Estimates for ideal, clean interfaces

| Crystal | Method | Remark | W_sep [J/m²] |
|---|---|---|---|
| Im-3m Li(110) on I4/mcm Hf2Si(001) | surrogate r2SCAN+rVV10 | - | 2.04 |
| P63/mmc Tc(0001) on P2/c ScNbO4(110) | surrogate r2SCAN+rVV10 | this method failed a lab check: work of separation | 1.54 |
| BaNiF6(11-20) (R-3m) deposited on BeSe(110) (F-43m) | surrogate r2SCAN+rVV10 | - | 0.68 |
| Tm(0001) (P6_3/mmc) deposited on MoO3(100) (Pnma) | surrogate r2SCAN+rVV10 | this method failed a lab check: work of separation | 5.02 |
| MoS2(0001) (P6_3/mmc) deposited on MgB9N(0001) (R-3m) | surrogate r2SCAN+rVV10 | - | 0.74 |
| P63/mmc Tc(10-11) on I-42d AgAlTe2(103) | surrogate r2SCAN+rVV10 | this method failed a lab check: work of separation | 2.39 |
| NiGe(001) (Pnma) deposited on NaMgAs(101) (P4/nmm) | surrogate r2SCAN+rVV10 | this method failed a lab check: work of separation | 0.99 |
| Ba2Nb5O9(001) (P4/mmm) deposited on GeTe(11-20) (R3m) | surrogate r2SCAN+rVV10 | this method failed a lab check: work of separation | 1.02 |
| Cu(111) (Fm-3m) deposited on CsBr(110) (Pm-3m) | surrogate r2SCAN+rVV10 | this method failed a lab check: work of separation | 0.38 |
| CoSi(110) (P2_13) deposited on TbMg(110) (Pm-3m) | surrogate r2SCAN+rVV10 | - | 2.81 |
| FePt(001) (P4/mmm) deposited on ZrNi3(10-10) (P6_3/mmc) | surrogate r2SCAN+rVV10 | - | 4.66 |
| Ta5Ge3(110) (I4/mcm) deposited on Ca2Al2O5(010) (Ima2) | surrogate r2SCAN+rVV10 | this method failed a lab check: work of separation | 2.41 |
| Cu(111) (Fm-3m) deposited on NaInSe2(11-20) (R-3m) | surrogate r2SCAN+rVV10 | this method failed a lab check: work of separation | 1.32 |
| WSe2(0001) (P6_3/mmc) deposited on KInTe2(100) (I4/mcm) | surrogate r2SCAN+rVV10 | - | 0.22 |
| TiAl(110) (P4/mmm) deposited on VB2(10-11) (P6/mmm) | surrogate r2SCAN+rVV10 | - | 3.7 |
| Cu3VSe4(110) (P-43m) deposited on PtP2(100) (Pa-3) | surrogate r2SCAN+rVV10 | - | 0.95 |
| TmTl(100) (Pm-3m) deposited on ZrN(100) (Fm-3m) | surrogate r2SCAN+rVV10 | - | 2.15 |
| CuS(0001) (P6_3/mmc) deposited on SnO2(110) (P4_2/mnm) | surrogate r2SCAN+rVV10 | this method failed a lab check: work of separation | 1.04 |
| FePt(001) (P4/mmm) deposited on TiSi2(111) (Fddd) | surrogate r2SCAN+rVV10 | - | 4.4 |
| CaTi2O4(001) (Cmcm) deposited on ZrC(100) (Fm-3m) | surrogate r2SCAN+rVV10 | - | 1.26 |
| BaF2(110) (Fm-3m) deposited on AgGaTe2(101) (I-42d) | surrogate r2SCAN+rVV10 | - | 0.39 |
| interface between Be(0001) and MoSi2(110) (molybdenum disilicide structure) | surrogate r2SCAN+rVV10 | this method has passed no lab check, and failed one on pairs that react | 2.81 |
| P42/mnm GeO2(101) on Pnma Ca2SiO4(110) | surrogate r2SCAN+rVV10 | - | 0.64 |
| interface between Cu(001) and YF3(001) (β-YF3 structure) | surrogate r2SCAN+rVV10 | this method failed a lab check: a work of adhesion's change between two substrates | 0.67 |
| P63/mmc Hf(0001) on I4/mcm TiSb2(101) | surrogate r2SCAN+rVV10 | - | 3.12 |
| Ta2Si(101) (I4/mcm) deposited on Ti3AlC(110) (Pm-3m) | surrogate r2SCAN+rVV10 | - | 4.99 |
| P212121 GeF2(100) on P-43m Cu3VS4(110) | surrogate r2SCAN+rVV10 | - | 0.61 |
| Fm-3m ThO2(111) on Fm-3m Mg2Si(111) | surrogate r2SCAN+rVV10 | - | 0.64 |
| NdGa2(0001) (P6/mmm) deposited on MgO2H2(0001) (P-3m1) | surrogate r2SCAN+rVV10 | this method failed a lab check: work of separation | 0.86 |
| Ac(100) (Fm-3m) deposited on TiIr3(110) (Pm-3m) | surrogate r2SCAN+rVV10 | - | 3.73 |
| Ti2O(10-10) (P-3m1) deposited on YPO4(110) (I4_1/amd) | surrogate r2SCAN+rVV10 | this method failed a lab check: work of separation | 1.94 |
| YB6(111) (Pm-3m) deposited on PrB6(111) (Pm-3m) | surrogate r2SCAN+rVV10 | - | 2.22 |